Machine-learning estimates, not calculations

Sn(110) (I4₁/amd) with a Cr₃C(011) (Pnma) overlayer | ML-r2SCAN+rVV10 | work of separation per unit area 2.92 J m⁻²
Mg₂Sn(110) (Fm-3m) with a LaSn₃(110) (Pm-3m) overlayer | ML-r2SCAN+rVV10 (remark: this method failed a lab check: work of separation) | work of separation per unit area 1.3 J m⁻²
ScTaO₄(010) (P2/c) with a Zr₃GeO₈(001) (I-42m) overlayer | ML-r2SCAN+rVV10 | work of separation per unit area 2.44 J m⁻²
Zr₃GeO₈(001) (I-42m) with an In(110) (I4/mmm) overlayer | ML-r2SCAN+rVV10 (remark: this method failed a lab check: work of separation) | work of separation per unit area 0.56 J m⁻²
ZnO(10-10) (P6₃mc) with a TiH₂(112) (I4/mmm) overlayer | ML-r2SCAN+rVV10 (remark: this method failed a lab check: work of separation) | work of separation per unit area 1.7 J m⁻²
AlAs(110) (F-43m) with a Zr₅Al₃C(10-10) (P6₃/mcm) overlayer | ML-r2SCAN+rVV10 (remark: this method failed a lab check: work of separation) | work of separation per unit area 1.91 J m⁻²
PbS(110) (Fm-3m) with an In(110) (I4/mmm) overlayer | ML-r2SCAN+rVV10 (remark: this method failed a lab check: work of separation) | work of separation per unit area 0.63 J m⁻²
Zn(0001) bonded to ZnGa₂O₄(001) | ML-r2SCAN+rVV10 (remark: this method failed a lab check: a work of adhesion's change between two substrates) | interface separation energy 1.07 J m⁻²